Estimated by a model fitted to DFT

compound & space group & system & theory & remark & result \\
\hline
rhombohedral LaAlO3 & R-3c & La on Al's site next to Zr on Al's site & ML-estimated HSE06 & shallow levels aren't counted & transition level above valence band (+3/+2) 0.21 eV \\
m-HfO$_{2}$ & - & complex of a substitutional Al impurity at the Hf site and a substitutional Be impurity at the Hf site ($\mathrm{Al_{Hf}}$–$\mathrm{Be_{Hf}}$) & surrogate HSE06 & - & binding energy (positive if they attract) (Al_Hf(-1) + Be_Hf(-2) → Al_Hf–Be_Hf(-3)) -0.03 eV \\
zinc-blende InP & F$\bar{4}$3m & complex of a substitutional Ca impurity at the In site and a substitutional Zn impurity at the In site ($\mathrm{Ca_{In}}$–$\mathrm{Zn_{In}}$) & ML-HSE06 & shallow levels aren't counted & transition level above valence band (0/-1) 0.1 eV \\
2H-MoS$_{2}$ & - & complex of a substitutional Mn impurity at the Mo site and a substitutional O impurity at the S site ($\mathrm{Mn_{Mo}}$–$\mathrm{O_{S}}$) & ML-HSE06 & - & binding energy (positive if they attract) (Mn_Mo(-1) + O_S(0) → Mn_Mo–O_S(-1)) 0.11 eV \\
ZnTe & F$\bar{4}$3m & diffusion of interstitial Hf, zinc-blende, 4+ charge state & ML-r2SCAN & - & migration barrier 1.71 eV \\
tetragonal GeO$_{2}$ & - & complex of a substitutional S impurity at the O site and a substitutional Sb impurity at the Ge site ($\mathrm{S_{O}}$–$\mathrm{Sb_{Ge}}$) & estimated HSE06 & - & binding energy (positive if they attract) (S_O(0) + Sb_Ge(+1) → S_O–Sb_Ge(+1)) -0.05 eV \\
SnO & P4/nmm & diffusion of interstitial W, tetragonal, 1+ charge state & ML-predicted r2SCAN & - & migration barrier 1.16 eV \\
ordered Hf$_{0.5}$Zr$_{0.5}$O$_{2}$ & Pc & complex of a substitutional La impurity at the Hf site and the C interstitial ($\mathrm{La_{Hf}}$–$\mathrm{C_{i}}$), ordered arrangement of the alloy atoms & surrogate HSE06 & shallow levels aren't counted & transition level above valence band (+3/0) 3.18 eV \\